formula, space group, functional, remark, highest-frequency Γ mode without LO–TO splitting [1/cm]
tetragonal AgAlSiO4, "I-4, #82", ML-r²SCAN, without LO-TO splitting, 995
tetragonal Y2CoNi3Ge4, "P-4m2, #115", ML-r²SCAN, without LO-TO splitting, 282
trigonal Ca2La5Al6SnPt4, "P-3m1, #164", ML-r²SCAN, without LO-TO splitting, 299
C-type Er2Si2O7, -, ML-r²SCAN, without LO-TO splitting, 1098